Machine-learning estimates, not calculations

Hf2Ge(112) (I4/mcm) on a ZnO(10-10) (P6_3mc) substrate
functional: ML-r²SCAN+rVV10
remark: this method failed a lab check: work of separation
interfacial work of separation: 2.88 J/m^2

Cmcm CrB(111) on Fm-3m CdF2(111)
functional: ML-r²SCAN+rVV10
remark: this method failed a lab check: work of separation
interfacial work of separation: 0.91 J/m^2

Ir(111) (Fm-3m) on a LaPb3(100) (Pm-3m) substrate
functional: ML-r²SCAN+rVV10
interfacial work of separation: 3.21 J/m^2

ZrC(100) (Fm-3m) on a BaAg5(10-10) (P6/mmm) substrate
functional: ML-r²SCAN+rVV10
interfacial work of separation: 1.41 J/m^2